Estimated by a model fitted to DFT

{"formula": "cubic GaP", "sg": "F-43m, No. 216", "case": "interstitial ruthenium (Ruᵢ) diffusion, zinc-blende, neutral charge state", "xc": "estimated DFT-HSE06", "migration barrier [eV]": 0.97}
{"formula": "β-Ga₂O₃", "case": "lanthanum replacing gallium complexed with interstitial chlorine (La(Ga)–Clᵢ)", "xc": "ML-predicted DFT-HSE06", "remark": "shallow levels aren't counted", "transition level above valence band (+2/+1) [eV]": 0.34}
{"formula": "2H-MoS₂", "case": "rhenium replacing molybdenum complexed with tantalum replacing molybdenum (ReMo–TaMo)", "xc": "ML-DFT-HSE06", "remark": "shallow levels aren't counted", "transition level above valence band (0/-1) [eV]": 1.42}
{"formula": "zinc-blende GaAs", "sg": "F-43m", "case": "As on Ga's site next to a vacancy of As", "xc": "surrogate DFT-HSE06", "binding energy (positive if they attract) (As_Ga(+1) + v_As(-1) → As_Ga–v_As(0)) [eV]": 1.47}
{"formula": "α-quartz SiO₂", "case": "silicon on the oxygen site complexed with interstitial sodium (Si(O)–Naᵢ)", "xc": "estimated DFT-HSE06", "binding energy (positive if they attract) (between neutral defects) [eV]": 3.91}
{"formula": "cubic ZnS", "sg": "F-43m, No. 216", "case": "interstitial tantalum (Taᵢ) diffusion, zinc-blende, neutral charge state", "xc": "ML-DFT-r2SCAN", "migration barrier [eV]": 1.21}
{"formula": "diamond cubic Si", "sg": "Fd-3m, No. 227", "case": "substitutional hafnium dopant complexed with the silicon self-interstitial (Hf(Si)–Siᵢ)", "xc": "estimated DFT-HSE06", "binding energy (positive if they attract) (Hf_Si(0) + Si_i(0) → Hf_Si–Si_i(0)) [eV]": 0.6}
{"formula": "rutile TiO2", "sg": "P42/mnm", "case": "Ge on Ti's site next to Mn on Ti's site", "xc": "ML-predicted DFT-HSE06", "remark": "shallow levels aren't counted", "transition level above valence band (+1/0) [eV]": 0.83}
{"formula": "hafnon (HfSiO₄)", "case": "lanthanum replacing silicon complexed with interstitial hydrogen (La(Si)–Hᵢ)", "xc": "surrogate DFT-HSE06", "binding energy (positive if they attract) (La_Si(+1) + H_i(+1) → La_Si–H_i(+2)) [eV]": 0.47}
{"formula": "wurtzite ZnO", "case": "molybdenum replacing zinc complexed with silicon replacing zinc (MoZn–SiZn)", "xc": "ML-DFT-HSE06", "binding energy (positive if they attract) (Mo_Zn(+3) + Si_Zn(+2) → Mo_Zn–Si_Zn(+5)) [eV]": -2.24}
{"formula": "HfO2", "sg": "Pca21", "case": "Na on Hf's site next to Ti on Hf's site", "xc": "ML-DFT-HSE06", "remark": "shallow levels aren't counted", "transition level above valence band (-4/-5) [eV]": 5.76}
{"formula": "hexagonal BeO", "sg": "P6₃mc, No. 186", "case": "vacancy-assisted diffusion of substitutional zirconium on beryllium sites, wurtzite, 2- charge state", "xc": "surrogate DFT-HSE06", "migration barrier [eV]": 2.67}